compound  symmetry  theory  remark  maximum zone-center phonon frequency (no LO-TO splitting) [cm-1]
triclinic Sr3In4GeTeO9  P-1  ML-r2SCAN+rVV10  without LO-TO splitting  675
ZnMn4S8  R-3m  ML-r2SCAN+U  without LO-TO splitting  345
cubic Mg3BeTe4  P-43m  ML-r²SCAN  without LO-TO splitting  369
rhombohedral LuInF6  R-3  ML-r2SCAN+U  without LO-TO splitting  595
hexagonal NaSrP  P-62m  ML-r2SCAN+rVV10  without LO-TO splitting  253
orthorhombic Pr2BiTe3Cl3O9  Pnma  ML-r2SCAN+U  without LO-TO splitting  793
triclinic Na2Eu2GdAg4O12  P-1  ML-r²SCAN  without LO-TO splitting  626
cubic MgHf3N4  Pm-3m  ML-r²SCAN  without LO-TO splitting  560
orthorhombic HgBeO2  Cmmm  ML-r²SCAN  without LO-TO splitting  870
NaSmSiWO6  P21  ML-r2SCAN+U  without LO-TO splitting  898
Ca2MnO4  Pbam  ML-r2SCAN+U  without LO-TO splitting  632
triclinic ZnInAlTeSe3  P1  ML-r2SCAN+rVV10  without LO-TO splitting  357
cubic KCl  Fm-3m  ML-r²SCAN  without LO-TO splitting  146
cubic AgMnPa4S8  F-43m  ML-r²SCAN  without LO-TO splitting  318
triclinic W7VO16  P1  ML-r2SCAN+U  without LO-TO splitting  806
monoclinic Sr3Ga2Se6  C2/c  ML-r2SCAN+rVV10  without LO-TO splitting  281